Properties predicted by machine learning for materials that may not exist (not first-principles results):

We ran ML-DFT (r2SCAN) on the (01-12) BaO24P6Zr4 surface (R-3) (from the bulk band edges) and found that its E_vac − E_VBM is 8.13 eV. When the (001) facet of aluminum vanadate (AlVO4) (C2/m) (from the bulk band edges) is calculated with ML-hybrid DFT (HSE06), the E_vac − E_VBM is 8.24 eV. We ran ML-DFT (r2SCAN) on the (010) Ag3P7Sn surface (P2_1/m) (from the bulk band edges) and found that its E_vac − E_VBM is 4.77 eV. When the (210) AlNb3O9 surface (Pmc2_1) (from the bulk band edges) is calculated with ML-DFT (r2SCAN), the E_vac − E_VBM is 7.96 eV. When the (010) AgO2Sc surface (Cc) (from the bulk band edges) is calculated with ML-DFT (r2SCAN), the E_vac − E_VBM is 4.98 eV. When the (11-1) surface of B8H8Cl2CoN2S2 (C2/c) (from the bulk band edges) is calculated with ML-r2SCAN+rVV10, the E_vac − E_VBM is 5.83 eV. We ran ML-DFT (r2SCAN) on the (10-2) NiO6SiY2 surface (P-1) (from the bulk band edges) and found that its E_vac − E_VBM is 5.95 eV. When the (20-1) surface of Mg2O(SeO4) (C2/m) (from the bulk band edges) is calculated with ML-hybrid DFT (HSE06), the E_vac − E_VBM is 8.60 eV. When the (010) ErF3O3W surface (P2/c) (from the bulk band edges) is calculated with ML-hybrid DFT (HSE06) (remark: 4f levels left out), the E_vac − E_VBM is 9.90 eV. When the (010) O11Pr2Te4 surface (C2/c) (from the bulk band edges) is calculated with ML-hybrid DFT (HSE06) (remark: 4f levels left out), the E_vac − E_VBM is 6.71 eV. We ran ML-hybrid DFT (HSE06) on the (310) surface of NiSiN2 (I-42d) (from the bulk band edges) and found that its E_vac − E_VBM is 6.39 eV. When the (010) HgSe2 surface (Pnnm) (from the bulk band edges) is calculated with ML-DFT (r2SCAN), the E_vac − E_VBM is 5.08 eV.